A fitted model's guesses for real and hypothetical materials.

crystal; space group; system; functional; remark; result
Ni7H3Ir2Ru3O22; P-3m1; -; ML-r2SCAN+U; -; bare plasma frequency ω_pl 1.0 eV
AlRu–a-SiO2 interface; -; -; ML-r2SCAN; "a learned potential made the glass; this method failed a lab check"; gate electrode EWF 4.0 eV
hexagonal BaAgHgB3O7; P63mc; temp. 300 K; ML-r2SCAN; -; k_L (no isotope scattering) 1.0 W/m-K
trigonal LaAl2H2; P-3m1; -; ML-r2SCAN; -; bulk modulus K 67 GPa
YIr2(111) on a tetragonal ZrO2(100) substrate; -; -; ML-r2SCAN+rVV10; this method failed a lab check; interface separation energy 2.4 J m⁻²
tetragonal TiIn8(211) surface; I4/mmm; -; ML-r2SCAN; -; electron work function 4.0 eV
Mg2ZnGaAgS5; P-1; -; ML-HSE06; -; electronic contribution to the dielectric constant 4.7
AlAs0.9375P0.0625/Si0.5Ge0.4375Sn0.0625 heterojunction, strained to Si (001); -; -; ML-HSE06 with spin–orbit coupling; this method failed a lab check; electron barrier from the first layer into the second layer 0.1 eV
WS2 monolayer covered by a-Al0.6Ti0.4O1.7; -; -; ML-r2SCAN with hybrid band edges; "a learned potential made the glass; this method failed a lab check"; electron barrier from the semiconductor into the insulator 0.8 eV
HfS2 monolayer contacted by Cd(0001); -; -; ML-r2SCAN+rVV10; -; unrelaxed work of adhesion 0.5 J m⁻²
monoclinic ZrNi5B2; C2/m; (Ni_B + B_Ni) defect complex, charge: 0; ML-r2SCAN; -; formation energy of a close antisite pair 1.5 eV
rhombohedral PtHf8Ge4Te8(0001) surface; R3m; -; an ML model of the study of adsorption in HSE06 (starting from r2SCAN's structures); -; HSE06 adsorption energy of F 0.8 eV
GaP0.5625Sb0.4375/Zn0.3125Mg0.6875S heterojunction, strained to In0.5Al0.5As0.375P0.625 (001); -; -; ML-HSE06 with spin–orbit coupling; this method failed a lab check; electron barrier from the first layer into the second layer 0.1 eV
glassy tellurium magnesium oxynitride (Mg/(Te+Mg) = 0.19, N/(N+O) = 0.64); -; -; ML-r2SCAN with HSE06's shift; "a learned potential made the glass; this method failed a lab check"; predicted Tauc bandgap E_g 2.4 eV
AlP(110) covered by Mo2C; -; -; ML-r2SCAN; -; energy per unit interface area 1.7 J m⁻²
orthorhombic Ti4N(221) surface; Cmce; -; ML-r2SCAN+rVV10; -; surface energy per unit area 2.4 J m⁻²
monoclinic Y11Ag3Te18(100) surface; Cm; -; ML-r2SCAN; -; surface energy per unit area 0.4 J m⁻²
monoclinic BiNb2S4; C2/m; (S_Nb + Nb_S) defect complex, charge: 0; ML-r2SCAN; -; formation energy of a close antisite pair 5.3 eV
glassy Ge0.63Al0.29Sr0.08O1.775; -; -; an ML model of a learned potential; -; dens. 3.4 g/cm3
β-Ga2O3(100) covered by Nb3Te; -; -; ML-r2SCAN with HSE06 band edges; this method failed a lab check; n-SBH 0.4 eV
Sb(0001) on TiO2(101) (anatase structure); -; -; ML-r2SCAN+rVV10; this method failed a lab check; work of interfacial separation per unit area 0.3 J m⁻²
glassy P0.04Te0.62Se0.34; -; -; ML-r2SCAN+rVV10; a learned potential made the glass; E 17 GPa
Ir(100) on a Sr3Ti2O7(001) substrate; -; -; ML-r2SCAN+rVV10; this method failed a lab check; interface separation energy 1.4 J m⁻²
hexagonal Pa4TiMo; P6/mmm; -; ML-r2SCAN; without LO-TO splitting; highest phonon wavenumber at q = 0 (without LO–TO splitting) 211 cm-1